Neural-network predictions for real and hypothetical materials (not simulated directly)

## C6H10EuN3O11V2 (C2/c)
ML-r2SCAN+rVV10 results
largest sphere-integrated spin magnetic moment: 5.97 Bohr magnetons